1L GaSe/Ir(111); ML-r²SCAN+rVV10; unrelaxed work of separation 0.88 J/m²
1L antimonene/Cu(110); ML-r²SCAN+rVV10; unrelaxed work of separation 1.31 J/m²
NiO₆Pd₂Rb₂ (space group C2/m), absolute temperature 300 K; ML-r²SCAN+U; isotopically pure lattice thermal conductivity 10.3 W/(m K)
1L α-In₂Se₃ (tetrahedral In down)/Cd(0001); ML-r²SCAN+rVV10 with HSE06 band edges (remark: this method failed a lab check); electron barrier 0.08 eV
amorphous indium-germanium-antimony (41 at.% In, 12 at.% Ge and 47 at.% Sb); ML-r²SCAN+rVV10 (remark: a learned potential made the glass); formation energy 0.00 eV/atom
CrO₉P₃ (space group P6̄c2), (112̄2) facet, from the bulk band edges; ML-HSE06; ionization potential 9.11 eV
Ba2In2O5 (space group Ima2); ML-r²SCAN; mean lattice thermal conductivity with one isotope of each element at 300 K by the Boltzmann equation in r2SCAN 2.72 W/(m K)
amorphous Ga98Ge2 oxide; ML-r²SCAN with HSE06's shift (remark: a learned potential made the glass; this method failed a lab check); estimated Tauc gap 3.30 eV
LaₓBi₁₋ₓAlO₃ (x = 0.5)/BiScO₃ interface, coherently strained to (001)-oriented NdGaO₃; an ML model of a dielectric-dependent hybrid with spin–orbit coupling (remark: this method failed a lab check); hole barrier from the first layer into the second -0.82 eV
La₄Rh₃ on top of Ga₂AsSb(110); ML-r²SCAN with HSE06 band edges (remark: this method failed a lab check); electron barrier 0.07 eV
AsCa₂K₂OSb (space group I4mm); ML-r²SCAN+rVV10 (remark: without LO-TO splitting); highest zone-center phonon frequency 365 cm⁻¹
SrSnₓTi₁₋ₓO₃ (x = 0.25)/KNbₓSb₁₋ₓO₃ (x = 0.5) interface, coherently strained to (001)-oriented KNbO₃; an ML model of a dielectric-dependent hybrid with spin–orbit coupling (remark: this method failed a lab check); hole barrier from the first layer into the second 0.38 eV
Re(0001) in contact with C(111) (diamond structure); ML-r²SCAN+rVV10 with HSE06 band edges; electron barrier 4.06 eV
Dy₁₄S₂₄Sn₃ (space group C2); ML-HSE06; formation energy -2.03 eV per atom
InLa₂O₇Sb (space group Imma); ML-r²SCAN+U and HSE06; static dielectric constant 17.6
crystalline NbRu gate on a-Al₂O₃, with 4.5 O/nm² at the interface; ML-r²SCAN (remark: a learned potential made the glass); unrelaxed work of separation 2.46 J/m²
Mg₆O₁₉V₄Zn₃ (space group Pbam); ML-HSE06; estimated band gap 4.38 eV
In₁₅O₂₄Sn (space group C2); ML-HSE06; estimated band gap 0.00 eV
Ca2SiSe4 (space group Pnma), Se vacancy; ML-DD-RSH-CAM (remark: further charges may be stable); transition level above valence band (+1/0) 1.93 eV
Sr2EuSbO6 (space group Fm-3m); ML-HSE06; electronic permittivity 3.60
BaAg2MgV2O8 (space group P-3); ML-r²SCAN; bulk modulus 93 GPa
BaNb₄O₂₄Sr₃V₄ (space group C2), temperature: 300; ML-r²SCAN; mean lattice thermal conductivity with one isotope of each element at 300 K by the Boltzmann equation in r2SCAN 1.35 W/(m K)
Pd₈Se (space group I4/mmm); ML-r²SCAN; bulk modulus 168 GPa
1L WSSe (Se side down)/Os(101̄0); ML-r²SCAN+rVV10 with HSE06 band edges (remark: this method failed a lab check); electron barrier 1.01 eV